compound  symmetry  functional  bulk modulus [GPa]
La2Y3As2Ru4Pt  P31m, no. 157  ML-r2SCAN  114
ScMgRbTe3  P2_1/m, no. 11  ML-r2SCAN+rVV10  24.0
MoFeLiB6  P6_3/mmc, no. 194  ML-r2SCAN  223
NiGaP2O6  P-1, no. 2  ML-r2SCAN+U  62